{"formula": "AgCuB2S4", "sg": "I-42m, tetragonal", "xc": "ML-r²SCAN shifted to the HSE06 gap", "maximum theoretical PV efficiency for a 0.5-micrometer-thick absorber (direct absorption only) [%]": 4.4}
{"formula": "yttrium scandium indium oxide YScIn2O6", "sg": "R3, rhombohedral", "xc": "ML-r²SCAN shifted to the HSE06 gap + spin-orbit coupling", "maximum theoretical PV efficiency for a 0.5-micrometer-thick absorber (direct absorption only) [%]": 0.0}
{"formula": "Fe2SiGeF13", "sg": "P2/m, monoclinic", "xc": "ML-r²SCAN+U shifted to the HSE06 gap", "maximum theoretical PV efficiency for a 0.5-micrometer-thick absorber (direct absorption only) [%]": 1.9}
{"formula": "rubidium cerium plutonium sulfide Rb2CePuS4", "sg": "P1, triclinic", "xc": "ML-r²SCAN+rVV10 shifted to the HSE06 gap", "maximum theoretical PV efficiency for a 0.5-micrometer-thick absorber (direct absorption only) [%]": 9.3}